Output of a DFT surrogate for possibly hypothetical materials.

ML-r²SCAN run on Ag₁₆InAl₁₅O₈S₂₄(11̄0) (P1) finished: surface energy σ = 0.6 J/m2
ML-r2SCAN+rVV10 run on TiSnO₃(101) (P2₁/m) finished: surface energy σ = 0.7 J/m2
ML-r²SCAN run on Ba₃IrZn₂(201) (Pnma) finished: surface energy σ = 0.4 J/m2
ML-r²SCAN run on SrPtAl3 (I4mm), (101) surface finished: surface energy σ = 1.2 J/m2
ML-r²SCAN run on NaLi₅Cl₆(010) (C2/m) finished: surface energy σ = 0.3 J/m2
ML-r2SCAN+rVV10 run on Rb₂TlAs(001) (P2₁/m) finished: surface energy σ = 0.3 J/m2
ML-r²SCAN run on Te₉As₁₆Se₉(110) (I4̄2m) finished: surface energy σ = 0.1 J/m2
ML-r²SCAN run on V₄Ga₃Al(116) (I4̄m2) finished: surface energy σ = 1.8 J/m2
ML-PBEsol run on ScAlSi(110) (P4₂nm) finished: surface energy σ = 1.2 J/m2
ML-r2SCAN+rVV10 run on Ca₃TeS₂(011̄1) (P3̄m1) finished: surface energy σ = 0.6 J/m2
ML-r2SCAN+rVV10 run on Si₅Ba₈ON₂P₄(313̄) (C2/c) finished: surface energy σ = 0.7 J/m2
ML-r²SCAN run on Ti₃LaO(021) (Cmcm) finished: surface energy σ = 1.4 J/m2
ML-r2SCAN+rVV10 run on Zr3NaSe2 (Cmcm), (100) surface finished: surface energy σ = 0.7 J/m2
ML-r2SCAN+rVV10 run on Zn₄SeS₃(331) (P4̄3m) finished: surface energy σ = 0.8 J/m2
ML-r²SCAN run on Ti₃Mo₂(101) (P4₂/mmc) finished: surface energy σ = 2.3 J/m2
ML-r2SCAN+rVV10 run on BaNdCdPSe₂(150) (Cmcm) finished: surface energy σ = 0.7 J/m2